Calculated results with some random noise added

formula & symmetry & system & functional & remark & result \\
\hline
4H-SiC & - & substitutional Ga on the Si sublattice paired with Si replacing a C atom & approximate HSE06 & Ga_Si–Si_C can rearrange into a lower defect & pair binding energy at total charge 0 0.66 eV \\
diamond cubic Si & Fd-3m & vacancy left by a missing Si atom directly beside interstitial Li & approximate HSE06 & the atom fills the vacancy & transition level for -1/-2 relative to the VBM 0.89 eV \\
rutile GeO2 & - & Si_Ge-H_i pair & approximate HSE06 & - & equilibrium binding energy at the conduction band's bottom 0.23 eV \\
zinc-blende ZnTe & - & N in place of one Te atom paired with N replacing a Te atom & approximate HSE06 & the host may rearrange around N_Te–N_Te(+2) & transition level above valence band (+2/-2) 1.06 eV \\
monoclinic HfO2 & P21/c & one Ba atom in place of a host Hf atom adjacent to the Sn-on-Hf substitution & approximate HSE06 & the host may rearrange around Ba_Hf–Sn_Hf(+1); a lower state of Ba_Hf–Sn_Hf(+1) may be missing; the host may rearrange around Ba_Hf–Sn_Hf(0) & ε(+1/0) referenced to the valence band edge 1.03 eV \\
In0.5Ga0.5As, with In and Ga in alternate (001) planes (the real alloy is mostly random) & - & beryllium at a gallium site next to a beryllium atom occupying a gallium site & approximate HSE06 & Be_Ga–Be_Ga(-2) can rearrange into a lower defect & association energy for Be_Ga(-1) + Be_Ga(-1) → Be_Ga–Be_Ga(-2) -0.14 eV \\
beta-Ga2O3 & C2/m & nearest-neighbor pair of C on the O site and Be on the Ga site & approximate HSE06 & Be_Ga–C_O(+5) has rearranged away from the named sites; Be_Ga–C_O(+5) may not be converged & binding energy (positive if they attract) (Fermi level at mid-gap) 2.39 eV \\
NiSi2 & - & vacancy-mediated In_Ni (V_Ni partner), fluorite-type & approximate r2SCAN & In r2SCAN the search met a form with two or more host atoms on other elements' sites, 3.3 eV under the path's top & kinetic barrier to long-range diffusion (in all three dimensions) 4.66 eV \\
monoclinic ZrO2 & - & tantalum at a zirconium site beside strontium at a zirconium site & approximate HSE06 & the host may rearrange around Sr_Zr(0) & binding energy, neutral complex from neutral partners 3.78 eV \\
ZrSiO4 & - & interstitial Mn in the +3 charge state, zircon-type, unpaired electrons: 4 & approximate HSE06 & - & migration barrier (along [0 0 1]) 0.94 eV \\
zinc-blende SiGe & - & P on Si's site next to Sb on Si's site, an ordered alloy & approximate HSE06 & at or just beyond a band edge in HSE06 & +1/0 ionization level above the VBM 1.07 eV \\
bixbyite In2O3 & - & complex of Mo at an In site and interstitial H & approximate HSE06 & - & neutral complex dissociation energy -0.58 eV \\
rhombohedral LaAlO3 & R-3c & hafnium at an aluminum site next to a missing oxygen atom & approximate HSE06 & - & binding energy of the pair in charge state 0 0.31 eV \\
zinc-blende GaAs & F-43m & C on the As site beside As substituting for Ga & approximate HSE06 & - & association energy for As_Ga(+2) + C_As(-1) → As_Ga–C_As(+1) 0.59 eV \\
InGaZnO4 & P2/m & one Li atom in place of a host Zn atom adjacent to the Li_Zn substitutional defect, an ordered alloy & approximate HSE06 & the host may rearrange around Li_Zn–Li_Zn(0) & binding energy associated with Li_Zn(0) + Li_Zn(0) → Li_Zn–Li_Zn(0) 0.17 eV \\
orthorhombic Si2N2O & - & O on the N sublattice next to one F atom in place of a host O atom & approximate HSE06 & - & +2/0 level below the conduction band minimum 3.81 eV \\